Estimates from a network trained on simulations for possibly hypothetical materials (not simulated directly).

At the ML-r2SCAN+rVV10 with HSE06 band edges level, the PbSe(110) [Fm$\bar{3}$m]/SnS$_2$(0001) [P$\bar{3}$m1] heterojunction shows a valence band offset ΔE$_v$ (positive if lower in the substrate) of 2.19 eV.

At the ML-r2SCAN+rVV10 with HSE06 band edges level, the AlAs(110) [F$\bar{4}$3m]/Pr$_2$O$_3$(110) [Ia$\bar{3}$] heterojunction (remark: 4f levels left out) shows a valence band offset ΔE$_v$ (positive if lower in the substrate) of 2.77 eV.

According to ML-r2SCAN+rVV10 with HSE06 band edges, R3c BiAlO3(11-20) on P-3m1 Ba5Ta4O15(0001) has a valence band offset ΔE$_v$ (positive if lower in the substrate) of 0.19 eV.

According to ML-r2SCAN+rVV10 with HSE06 band edges, the ZnTe(110) [F$\bar{4}$3m]/SrZn$_2$As$_2$(0001) [P$\bar{3}$m1] heterojunction, lattice match 2 has a valence band offset ΔE$_v$ (positive if lower in the substrate) of -0.42 eV.

According to ML-r2SCAN+rVV10 with HSE06 band edges, P63/mmc MoTe2(0001) on Pmc21 ScAlN2(100) [wurtzite (11-20)] has a valence band offset ΔE$_v$ (positive if lower in the substrate) of 0.05 eV.

According to ML-r2SCAN+rVV10 with HSE06 band edges, the BaZrO$_3$(100) [Pm$\bar{3}$m]/Bi$_2$Te$_3$(0001) [R$\bar{3}$m] heterojunction has a valence band offset ΔE$_v$ (positive if lower in the substrate) of -0.91 eV.

According to ML-r2SCAN+rVV10 with HSE06 band edges, Imma Ca3GeO(001) on Fm-3m K2S(110) has a valence band offset ΔE$_v$ (positive if lower in the substrate) of 3.52 eV.

According to ML-r2SCAN+rVV10 with HSE06 band edges, the CdCN$_2$(01$\bar{1}$2) [R$\bar{3}$m]/Be$_2$C(111) [Fm$\bar{3}$m] heterojunction has a valence band offset ΔE$_v$ (positive if lower in the substrate) of -1.97 eV.

According to ML-r2SCAN+rVV10 with HSE06 band edges, the ZnS(100) [F$\bar{4}$3m]/CeO$_2$(110) [Fm$\bar{3}$m] heterojunction has a valence band offset ΔE$_v$ (positive if lower in the substrate) of 1.76 eV.

According to ML-r2SCAN+rVV10 with HSE06 band edges, the Bi$_2$TeO$_5$(100) [Aem2]/TiO$_2$(100) [P4$_2$/mnm] heterojunction has a valence band offset ΔE$_v$ (positive if lower in the substrate) of 0.87 eV.

According to ML-r2SCAN+rVV10 with HSE06 band edges, the SrZnF$_4$(001) [I4$_1$/a]/SiC$_2$N$_4$(100) [Pn$\bar{3}$m] heterojunction, lattice match 2 has a valence band offset ΔE$_v$ (positive if lower in the substrate) of -2.65 eV.

According to ML-r2SCAN+rVV10 with HSE06 band edges, the Li$_2$Te(110) [Fm$\bar{3}$m]/SiO$_2$(01$\bar{1}$1) [P3$_2$21] heterojunction, lattice match 3 has a valence band offset ΔE$_v$ (positive if lower in the substrate) of 4.08 eV.

According to ML-r2SCAN+rVV10 with HSE06 band edges, the CaO(100) [Fm$\bar{3}$m]/Pb$_2$ZrTiO$_6$(110) [I4mm] [perovskite (100)] heterojunction has a valence band offset ΔE$_v$ (positive if lower in the substrate) of -0.70 eV.

According to ML-r2SCAN+rVV10 with HSE06 band edges, the La$_4$Ti$_3$O$_{12}$(10$\bar{1}$4) [R$\bar{3}$]/TlF$_3$(010) [Pnma] heterojunction has a valence band offset ΔE$_v$ (positive if lower in the substrate) of 2.72 eV.

According to ML-r2SCAN+rVV10 with HSE06 band edges, the PdSe(001) [P4$_2$/mbc]/Cu$_3$TaS$_4$(110) [P$\bar{4}$3m] heterojunction has a valence band offset ΔE$_v$ (positive if lower in the substrate) of 0.31 eV.

At the ML-r2SCAN+rVV10 with HSE06 band edges level, I41/amd YVO4(100) on R-3m Bi2Te2S(0001) shows a valence band offset ΔE$_v$ (positive if lower in the substrate) of -3.27 eV.

At the ML-r2SCAN+rVV10 with HSE06 band edges level, the BiOI(001) [P4/nmm]/Sb$_2$Te$_3$(0001) [R$\bar{3}$m] heterojunction shows a valence band offset ΔE$_v$ (positive if lower in the substrate) of -2.15 eV.

According to ML-r2SCAN+rVV10 with HSE06 band edges, the SrS$_2$(001) [I4/mcm]/Sr$_2$TiO$_4$(001) [I4/mmm] heterojunction, lattice match 2 has a valence band offset ΔE$_v$ (positive if lower in the substrate) of -0.83 eV.

At the ML-r2SCAN+rVV10 with HSE06 band edges level, the Ca$_2$SnO$_4$(010) [Pbam]/PdP$_2$O$_6$(210) [Pmna] heterojunction shows a valence band offset ΔE$_v$ (positive if lower in the substrate) of -0.13 eV.

At the ML-r2SCAN+rVV10 with HSE06 band edges level, the Sm$_2$O$_2$Te(101) [I4/mmm]/Ge(100) [Fd$\bar{3}$m] heterojunction, lattice match 3 (remark: 4f levels left out) shows a valence band offset ΔE$_v$ (positive if lower in the substrate) of -0.91 eV.

According to ML-r2SCAN+rVV10 with HSE06 band edges, Fm-3m LiF(100) on R-3m KLaTe2(0001) has a valence band offset ΔE$_v$ (positive if lower in the substrate) of -6.55 eV.

According to ML-r2SCAN+rVV10 with HSE06 band edges, P63/mmc SrIn2P2(10-10) on Pa-3 RuSe2(100) has a valence band offset ΔE$_v$ (positive if lower in the substrate) of 1.56 eV.

At the ML-r2SCAN+rVV10 with HSE06 band edges level, Immm LiC(101) on Fd-3m Ge(110), fit 2 shows a valence band offset ΔE$_v$ (positive if lower in the substrate) of -3.43 eV.

At the ML-r2SCAN+rVV10 with HSE06 band edges level, the CaF$_2$(110) [Fm$\bar{3}$m]/CuGaS$_2$(101) [I$\bar{4}$2d] heterojunction shows a valence band offset ΔE$_v$ (positive if lower in the substrate) of -4.56 eV.

According to ML-r2SCAN+rVV10 with HSE06 band edges, the KBr(100) [Fm$\bar{3}$m]/ZnO(10$\bar{1}$0) [P6$_3$mc] heterojunction has a valence band offset ΔE$_v$ (positive if lower in the substrate) of -0.89 eV.

According to ML-r2SCAN+rVV10 with HSE06 band edges, the YOF(0001) [R$\bar{3}$m]/InP(110) [F$\bar{4}$3m] heterojunction has a valence band offset ΔE$_v$ (positive if lower in the substrate) of -2.70 eV.

According to ML-r2SCAN+rVV10 with HSE06 band edges, the Rb$_2$S(110) [Fm$\bar{3}$m]/TiS$_2$(0001) [P$\bar{3}$m1] heterojunction has a valence band offset ΔE$_v$ (positive if lower in the substrate) of -0.17 eV.

According to ML-r2SCAN+rVV10 with HSE06 band edges, the Si(111) [Fd$\bar{3}$m]/RuAs$_2$(101) [Pnnm] heterojunction has a valence band offset ΔE$_v$ (positive if lower in the substrate) of -0.04 eV.

At the ML-r2SCAN+rVV10 with HSE06 band edges level, the K$_2$SnCl$_6$(100) [Fm$\bar{3}$m]/Ga$_2$O$_3$(01$\bar{1}$2) [R$\bar{3}$c] heterojunction shows a valence band offset ΔE$_v$ (positive if lower in the substrate) of -0.29 eV.

According to ML-r2SCAN+rVV10 with HSE06 band edges, the YScO$_3$(001) [Pnma]/SrZrO$_3$(110) [Pm$\bar{3}$m] heterojunction has a valence band offset ΔE$_v$ (positive if lower in the substrate) of 0.32 eV.

According to ML-r2SCAN+rVV10 with HSE06 band edges, I-42m Zr3GeO8(101) on F-43m DyNiSb(110) (remark: 4f levels left out) has a valence band offset ΔE$_v$ (positive if lower in the substrate) of -4.18 eV.

At the ML-r2SCAN+rVV10 with HSE06 band edges level, the LiB$_3$O$_5$(100) [Pna2$_1$]/AgInS$_2$(110) [I$\bar{4}$2d] heterojunction shows a valence band offset ΔE$_v$ (positive if lower in the substrate) of -3.67 eV.